| Compound | Space group | Functional | 12 component of the elastic stiffness tensor in Voigt notation [GPa] |
|---|---|---|---|
| Y5MgAg6 | Immm | ML-r2SCAN meta-GGA | 55 |